Machine-learning estimates, not calculations

trigonal IrGe₄(101̄1) on orthorhombic BaTiO₃(010) was studied in ML-predicted r2SCAN+rVV10 (remark: this method failed a lab check: work of separation), where its interfacial work of separation equals 0.8 J/m². Within ML-predicted r2SCAN+rVV10, cubic ScPd₃(111) on hexagonal MoS₂(0001) (remark: this method failed a lab check: work of separation) is found to have an interfacial work of separation of 1.4 J/m². cubic Nb₃Pt(100) on hexagonal Nb₃Se₄(112̄0) was studied in ML-predicted r2SCAN+rVV10, where its interfacial work of separation equals 2 J/m². Within ML-predicted r2SCAN+rVV10, orthorhombic Ir₃Si₄(100) on SnSe(010) (Cmcm) (remark: this method failed a lab check: work of separation) is found to have an interfacial work of separation of 1 J/m². half-Heusler YPtSb(100) on monoclinic Ga₂O₃(100) was studied in ML-predicted r2SCAN+rVV10, where its interfacial work of separation equals 0.7 J/m². P63/mmc NiSb(0001) on Pm-3m SrTl(100) was studied in ML-predicted r2SCAN+rVV10, where its interfacial work of separation equals 2.3 J/m². Within ML-predicted r2SCAN+rVV10, Fm-3m Cu(111) on Fd-3m LaMg2(110) is found to have an interfacial work of separation of 2.4 J/m². Within ML-predicted r2SCAN+rVV10, C2/m Ni3Sn4(20-1) on R-3m NaHoS2(10-11) (remark: this method failed a lab check: work of separation) is found to have an interfacial work of separation of 1 J/m². F-43m LiZnN(110) on Pm-3m Ca3SnO(110) was studied in ML-predicted r2SCAN+rVV10, where its interfacial work of separation equals 1.4 J/m². Within ML-predicted r2SCAN+rVV10, hexagonal NbSe₂(0001) on tetragonal BiOI(001) (remark: this method failed a lab check: work of separation) is found to have an interfacial work of separation of 0.2 J/m². Within ML-predicted r2SCAN+rVV10, Fd-3m Si(110) on C2/m MgV2O6(001) is found to have an interfacial work of separation of 1 J/m². Within ML-predicted r2SCAN+rVV10, hexagonal AuSn(101̄1) on AlB2-type YbSi₂(112̄0) is found to have an interfacial work of separation of 1.7 J/m². cubic DyH₂(111) on orthorhombic Nb₅B₆(010) was studied in ML-predicted r2SCAN+rVV10, where its interfacial work of separation equals 2.7 J/m². Within ML-predicted r2SCAN+rVV10, trigonal SiO₂(101̄0) on cubic K₂Se(110) is found to have an interfacial work of separation of 1.4 J/m². Within ML-predicted r2SCAN+rVV10, P63mc MoN(10-10) on I-42m Cu2HgGeS4(001) (remark: this method failed a lab check: work of separation) is found to have an interfacial work of separation of 1.4 J/m². cubic Fe₄N(111) on tetragonal CoSn₂(100) was studied in ML-predicted r2SCAN+rVV10, where its interfacial work of separation equals 2.6 J/m². Within ML-predicted r2SCAN+rVV10, cubic GaAs(111)A on trigonal CaI₂(0001) is found to have an interfacial work of separation of 0.2 J/m². Within ML-predicted r2SCAN+rVV10, β-KBiS₂(101̄4) on cubic NaCl(110) is found to have an interfacial work of separation of 0.4 J/m². Within ML-predicted r2SCAN+rVV10, tetragonal Ta₂B(101) on AlB2-type YSi₂(101̄0) is found to have an interfacial work of separation of 4.1 J/m². Within ML-predicted r2SCAN+rVV10, cubic Ba₃SnO(110) on rhombohedral LaAlO₃(101̄4) (remark: this method failed a lab check: work of separation) is found to have an interfacial work of separation of 0.8 J/m². Sn(100) on W₂B(101) was studied in ML-predicted r2SCAN+rVV10 (remark: this method has passed no lab check, and failed one on pairs that react), where its interfacial work of separation equals 2.9 J/m². bcc Li(100) on hexagonal Zr(101̄0) was studied in ML-predicted r2SCAN+rVV10, where its interfacial work of separation equals 1.8 J/m². Fm-3m VH2(110) on Pm-3m SrTiO3(100) was studied in ML-predicted r2SCAN+rVV10 (remark: this method failed a lab check: work of separation), where its interfacial work of separation equals 1.9 J/m². Within ML-predicted r2SCAN+rVV10, tetragonal Co₂B(101) on orthorhombic NiSi(011) is found to have an interfacial work of separation of 4.3 J/m².